# Predictions of a model fitted to DFT for materials that may not exist

Q: What does ML-HSE06 give for interstitial O in Cs2Mn(H2P2O7)2·2H2O in P-1 (remark: further charges may be stable)?
A: The transition level above valence band (+1/0) is 1.29 eV.

Q: What does ML-r2SCAN with HSE06 band edges give for Li on Cd's site in CdIr2S4 in Fd-3m (in the growth that favours it most) (remark: further charges may be stable)?
A: The formation energy with Fermi level in mid gap is -0.25 eV.

Task: estimate the ML-r2SCAN result for Gd5Ga3O12 in Ia-3d.
Answer: shear modulus 70 GPa

Q: What does ML-r2SCAN+rVV10 give for Bi-Nb-Hf-O glass (cation ratio Bi:Nb:Hf = 72:15:13) (remark: a learned potential made the glass)?
A: The density is 8.07 g/cm³.

Q: What does ML-r2SCAN give for the (041) Pt3 Sr2 surface in Cmce?
A: The work function is 2.67 eV.

Task: estimate the ML-r2SCAN result for Ag8 Al3 Au2 Dy1 Tb1 in C2/c.
Answer: shear modulus 34.8 GPa

Task: estimate the ML-HSE06 result for Si34.7Sr3.4O40.2N21.7 glass (remark: a learned potential made the glass).
Answer: estimated gap with tail states 4.40 eV

Task: estimate the ML-r2SCAN with hybrid band edges result for an amorphous Ta0.7Al0.3O2.2 gate dielectric on 4H-SiC (remark: a learned potential made the glass; this method failed a lab check).
Answer: electron barrier 0.43 eV